Compound & Space group & Case & Functional & Remark & Result \\
\hline
Cs7AgSnP4 & I-4 & - & ML-DFT (r2SCAN) & - & predicted band gap 1.14 eV \\
Na$_2$SnGeCl$_6$ & R3 & - & ML-hybrid DFT (HSE06) & - & predicted band gap 4.34 eV \\
Ag$_3$InHfO$_5$ (silver indium hafnium oxide) & P2$_1$/m & (0 0 1) slab & ML-DFT (r2SCAN) & - & surface energy 0.82 J/m² \\
intermetallic Ti$_2$Zn & I4/mmm & one titanium and one zinc atom with their lattice sites swapped, charge: 0 & ML-DFT (r2SCAN) & - & energy to exchange two nearby atoms 1.18 eV \\
Au3Ta on amorphous Al2O3 & - & - & ML-DFT (r2SCAN) & a learned potential made the glass; this method failed a lab check & effective work function 4.58 eV \\
LaScO$_3$–LaAl$_{0.25}$Lu$_{0.75}$O$_3$ heterointerface on a (001) SrTiO$_3$ substrate & - & - & an ML model of a dielectric-dependent hybrid with spin–orbit coupling & this method failed a lab check & electron barrier from the first layer into the second 0.57 eV \\
Ca$_2$ScGaS$_5$ (calcium scandium gallium sulfide) & Pm & S$_{i}$ defect, optimal growth conditions for forming the defect & ML-r2SCAN with HSE06 band edges & further charges may be stable & formation energy with Fermi level in mid gap 1.01 eV \\
C$_{16}$H$_{20}$Ni$_2$MgN$_2$O$_{22}$ & P$\bar{1}$ & - & ML-r2SCAN+rVV10 & - & shear modulus 15.9 GPa \\
monolayer MoSi2N4 on graphite & - & - & ML-r2SCAN+rVV10 with HSE06 band edges & this method failed a lab check & electron barrier 0.98 eV \\
Ga(HCO$_2$)$_3$ & R$\bar{3}$c & - & ML-r2SCAN and r2SCAN+rVV10 & - & electronic permittivity 2.59 \\
silver-tellurium-sulfur glass (24 at.% Ag, 35 at.% Te and 41 at.% S) & - & - & ML-r2SCAN+rVV10 & a learned potential made the glass & Young's modulus 28.7 GPa \\
K2ZnSnTeSeS2 & P1 & Au on Zn's site & ML-hybrid DFT (HSE06) & further charges may be stable & transition level above valence band (+1/0) 0.73 eV \\